Surrogate-model predictions

{"formula": "P63/mmc Hf(0001) on P6/mmm ScB2(11-20)", "xc": "ML-predicted r2SCAN+rVV10", "work per unit area to separate the interface into two free surfaces [J/m²]": 4.4}
{"formula": "P63/m Nb3Se4(10-10) on I-42d SiO2(110)", "xc": "ML-predicted r2SCAN+rVV10", "remark": "this method failed a lab check: work of separation", "work per unit area to separate the interface into two free surfaces [J/m²]": 1.2}